- Ga(010) bonded to SrO(110) (rock salt structure): ML-r2SCAN+rVV10 (remark: this method failed a lab check) W_sep 1.45 J/m2
- Mo(110) bonded to NbSi2(11−21) (C40 structure): ML-r2SCAN+rVV10 (remark: this method failed a lab check) W_sep 4.51 J/m2
- TiAl(101) bonded to Ta2O5(111) (B-type pentoxide structure): ML-r2SCAN+rVV10 (remark: this method failed a lab check) W_sep 1.83 J/m2
- Ni(001) bonded to N-terminated Ta2N(11−21) (ε-Fe2N structure): ML-r2SCAN+rVV10 (remark: this method failed a lab check) W_sep 3.36 J/m2
- Pt(111) bonded to Pd2Si(10−11) (Fe2P structure): ML-r2SCAN+rVV10 (remark: this method failed a lab check) W_sep 3.33 J/m2
- Hf(0001) bonded to RuO2(101) (rutile structure): ML-r2SCAN+rVV10 (remark: this method failed a lab check) W_sep 5.93 J/m2
- Ir(111) bonded to YVO4(110) (zircon structure): ML-r2SCAN+rVV10 (remark: this method failed a lab check) W_sep 0.96 J/m2
- Al3Sc(111) bonded to ZrN(110) (rock salt structure): ML-r2SCAN+rVV10 (remark: this method failed a lab check) W_sep 2.80 J/m2
- Be(0001) on IrO2(100) (rutile structure): ML-r2SCAN+rVV10 (remark: this method failed a lab check) W_sep 4.63 J/m2
- V(110) bonded to IrO2(100) (rutile structure): ML-r2SCAN+rVV10 (remark: this method failed a lab check) W_sep 5.94 J/m2
- Sr(111) on LaOBr(001) (matlockite structure): ML-r2SCAN+rVV10 (remark: this method failed a lab check) W_sep 0.32 J/m2
- Ni(001) bonded to CaWO4(112) (scheelite structure): ML-r2SCAN+rVV10 (remark: this method failed a lab check) W_sep 1.05 J/m2
- Sb(0001) bonded to LiF(110) (rock salt structure): ML-r2SCAN+rVV10 (remark: this method failed a lab check) W_sep 0.23 J/m2
- Ba(110) bonded to Ta-terminated Ta2B(001) (CuAl2 structure): ML-r2SCAN+rVV10 (remark: this method failed a lab check) W_sep 1.85 J/m2
- Ag(111) on Mo-ended MoC(0001) (tungsten carbide structure): ML-r2SCAN+rVV10 (remark: this method failed a lab check) W_sep 2.97 J/m2
- In(101) bonded to B-terminated Mo2B(001) (CuAl2 structure): ML-r2SCAN+rVV10 (remark: this method failed a lab check) W_sep 1.98 J/m2